The numbers that follow are not calculations or measurements: all are machine-learned estimates of what the specified method would give. Some random noise has been added.

In the surrogate HSE description of the Ca_W–Cuᵢ center in 2H-tungsten diselenide (P6₃/mmc), the binding energy of the complex for neutral defects (> 0 is attractive) is 1.8 eV.
For the Cu(001)/rock salt-structured VN(110) junction incorporating an amount of B equivalent to 1/3 ML (remark: not checked against measurements), the relaxed film-substrate work of separation at the surrogate r²SCAN level of theory is 2.2 J/m^2.
The predicted association energy for neutral pair from neutral constituents (positive = bound) for a pair made of a substitutional W atom and interstitial N in Si, using surrogate HSE, is 2.3 eV.
Within surrogate r²SCAN, the interfacial work of separation (both surfaces relaxed, impurity retained by the one that binds it more strongly) for delafossite-structured PdCoO2(01-12) covered first with 1.2e15 O atoms per square centimetre and then with Au(111) (remark: not checked against measurements) comes to about 0.1 J/m^2.
Evaluating the minimum segregation energy (interface minus semiconductor interior, at the most favourable site) for one Co atom in an interstitial position at the plane of contact between CoSi2 and Ge(110) (remark: an idealized interface) with surrogate r²SCAN gives -2.47 eV.
